Estimated by a model fitted to DFT

- tetragonal Nb4N5(001)/bcc Nb(100) interface: estimated r²SCAN+rVV10 work of separation 3.97 J m⁻²
- CsCl-type PrCd(111)/hexagonal Ti(10-11) interface: estimated r²SCAN+rVV10 work of separation 2.66 J m⁻²